Ba0.5Sr0.5ZrO3/SrHfO3 heterojunction on a (001) NdGaO3 substrate by an ML model of a dielectric-dependent hybrid+SOC (remark: this method failed a lab check) → hole barrier from the first layer into the second 0.05 eV